About these data: all values are estimated by a machine-learned model of the named method and are neither calculated nor measured. Some random noise has been added.

In this work, the binding energy (separated minus paired, all defects neutral) for a single As atom replacing O directly beside substitutional N on the O site in wurtzite ZnO at the ML-predicted HSE06 level is 0.5 eV.
Property: neutral complex binding energy; system: one H atom in place of a host Ge atom with a single Sc interstitial as its nearest neighbour in SiGe (F-43m); ML-predicted HSE06 value: about 3.1 eV.
Going by ML-predicted r2SCAN, the energy of segregation (dopant at the optimal interface site minus dopant in the semiconductor) for the Fe interstitial at the buried interface of Lu3Si5 (AlB2 type with ordered vacancies)-covered Ge(110) (remark: an idealized interface) should be -3.1 eV.
Result for one Cr atom in an interstitial position in the first coordination shell of F at a site normally held by Sb in GaSb, ML-predicted HSE06 level, neutral binding energy (referenced to the two isolated neutral defects, positive if pairing is favoured): about 2.2 eV.
The predicted best-site segregation energy (interface minus semiconductor interior) for one Al atom in an interstitial position at the plane of contact between NbN and Ge(001) (remark: an idealized interface), using ML-predicted r2SCAN, is -2.4 eV.
This section concerns interstitial Co bound to the Ga4V cluster in Ge (Fd-3m) (remark: all defects neutral), whose incremental interstitial binding energy in ML-predicted HSE06 is 2.39 eV.
Turning to Mo substituting for Si in the first coordination shell of substitutional O in silicon (remark: all defects neutral), the ML-predicted HSE06 binding energy amounts to about 2.1 eV.
Evaluating the neutral binding energy (referenced to the two isolated neutral defects, positive if pairing is favoured) for a pair of adjacent defects in HfZrO4 comprising a single N atom replacing O and substitutional Te on the O site with ML-predicted HSE06 gives about 1.3 eV.
Next is a film of Mo(110) on matlockite-type LaOCl(001) with 2/3 ML of C at the interface (remark: this method failed a lab check: a work of adhesion's change between two substrates), where ML-predicted r2SCAN+rVV10 puts the work of separation after relaxation at about 0.43 J/m2.
